# Output of a DFT surrogate for known or invented materials (not calculations)

formula & method & interfacial energy per unit area (γ$_{int}$) [J/m²] \\
\hline
Sc2Pt on ZnO(000-1) & ML-DFT (r2SCAN) & -5.4 \\
ScRh/GaP(001) Schottky contact & ML-DFT (r2SCAN) & 0.4 \\
PtGe on AlSb(001) & ML-DFT (r2SCAN) & 0.0 \\
Y on ZnS(001) & ML-DFT (r2SCAN) & -4.0 \\
ScCu/GaAs(001) Schottky contact & ML-DFT (r2SCAN) & -1.0 \\
LaIr$_{5}$/β-Ga$_{2}$O$_{3}$(100) Schottky contact & ML-DFT (r2SCAN) & -0.8 \\
PtGe$_{2}$/AlN(000$\bar{1}$) Schottky contact & ML-DFT (r2SCAN) & 1.8 \\
ErS/Ge(111) Schottky contact & ML-DFT (r2SCAN) & 0.4 \\